Calculated results with some random noise added

approximate hybrid DFT (HSE06) predicts that Ga-site Be adjacent to Ga-site Mn (BeGa–MnGa) in gallium nitride has a transition level below conduction band (-1/-2) of 0.48 eV. approximate hybrid DFT (HSE06) predicts that C on O's site next to Zr on Hf's site in monoclinic HfO2 (space group P21/c) (remark: C_O–Zr_Hf(+6) has rearranged away from the named sites; C_O–Zr_Hf(+6) may not be converged; the host may rearrange around C_O(+6); C_O(+6) may not be converged) has a binding energy (positive if they attract) (C_O(+6) + Zr_Hf(0) → C_O–Zr_Hf(+6)) of -0.33 eV. approximate hybrid DFT (HSE06) predicts that Ga-site Be adjacent to Ga-site Si (BeGa–SiGa) in beta-gallium(III) oxide has a binding energy (positive if they attract) (Be_Ga(0) + Si_Ga(+1) → Be_Ga–Si_Ga(+1)) of -0.4 eV. approximate DFT (r2SCAN) predicts that Naᵢ diffusion in zircon-type ZrSiO₄ (q=+1) has a migration barrier (along [0 0 1]) of 0.11 eV. approximate hybrid DFT (HSE06) predicts that a Bi substitutional adjacent to a Sb substitutional (BiSi–SbSi) in silicon has a binding energy (positive if they attract) (Bi_Si(+1) + Sb_Si(+1) → Bi_Si–Sb_Si(+2)) of -0.51 eV. approximate hybrid DFT (HSE06) predicts that Y-site Ge adjacent to Y-site Ge (GeY–GeY) in C-type yttria (remark: some electrons of Ge_Y–Ge_Y(-4) may be the host's own; the host may rearrange around Ge_Y–Ge_Y(-4)) has a transition level above valence band (-2/-4) of 5.14 eV. approximate DFT (r2SCAN) gives Feᵢ diffusion in α-quartz silica (q=+2, unpaired electrons: 4) a migration barrier (along [0 0 1]) of 0.17 eV. approximate DFT (r2SCAN) gives F migration by the vacancy mechanism in ZrO2 (space group P21/c) (monoclinic, on O's site, paired with a vacancy of O, charge +3) (remark: The guest and the vacancy have formal charges of one sign, so they may repel, and be kept together only by the definition) a migration barrier (within the (1 0 0) plane) of 1.36 eV.